Machine-learning estimates, not calculations

The Co(i)–Cr(i) complex in Si was studied in ML-estimated HSE06 (remark: shallow levels aren't counted), where its (2+/+) level relative to the valence band maximum equals 0.43 eV.
The As(Hf)–N(O) complex in baddeleyite-type HfO2 was studied in surrogate HSE06 (remark: shallow levels aren't counted), where its (4+/0) level relative to the valence band maximum equals 1.57 eV.
Within ML-predicted HSE06, the Ta(Al)–Cl(i) complex in theta-Al2O3 (remark: shallow levels aren't counted) is found to have a (3+/2+) level relative to the valence band maximum of 1.07 eV.